Properties predicted by machine learning for known or invented materials (not calculations)

ML-DFT (PBEsol) run on Sc2Ir6B [Fm-3m], (311) surface finished: electron work function = 4.6 eV
ML-DFT (PBEsol) run on SrNi3 [R-3m, No. 166], (01-15) slab finished: electron work function = 3.1 eV
ML-DFT (r2SCAN) run on Ce2OsSi3 [Fmmm], (100) surface finished: electron work function = 3.4 eV
ML-r²SCAN+rVV10 run on Hg4PuTe3 [P-31m], (21-31) surface finished: electron work function = 4.6 eV
ML-DFT (PBEsol) run on BaAg4Sn [Cmmm], (201) surface finished: electron work function = 3.5 eV
ML-DFT (r2SCAN) run on Sc8GeSe4S3 [Fm-3, No. 202], (312) slab finished: electron work function = 3.1 eV
ML-DFT (r2SCAN) run on Ca2La6ZrV4Ni3N10 [P3m1], (11-21) surface finished: electron work function = 2.6 eV
ML-DFT (r2SCAN) run on LaScGa3 [Cmcm, No. 63], (130) slab finished: electron work function = 3.7 eV
ML-DFT (r2SCAN) run on Ta4Cr2InGe [P-4m2, No. 115], (111) slab finished: electron work function = 4.1 eV
ML-DFT (r2SCAN) run on Y2Ni3PdSi4 [P-4m2], (112) surface finished: electron work function = 4.1 eV
ML-DFT (r2SCAN) run on Cu13Ga2 [P-1, No. 2], (001) slab finished: electron work function = 4.6 eV
ML-DFT (r2SCAN) run on TlPb3Te4 [Pm-3m, No. 221], (110) slab finished: electron work function = 4.6 eV